Rough figures, taken from calculations and perturbed at random

Crystal & Space group & Case & Functional & Remark & Result \\
\hline
monoclinic ZrO2 & P21/c & Ga on Zr's site next to Ti on Zr's site & approximate HSE06 hybrid DFT & the host may rearrange around Ga_Zr–Ti_Zr(+1) & (+1/0) CTL above the VBM 0.66 eV \\
4H-silicon carbide & P6₃mc, No. 186 & Sc-Mg pair (Sc_Si–Mg_Si) & approximate HSE06 hybrid DFT & - & E_bind (energy released on pairing) for Fermi level in the middle of the gap -0.56 eV \\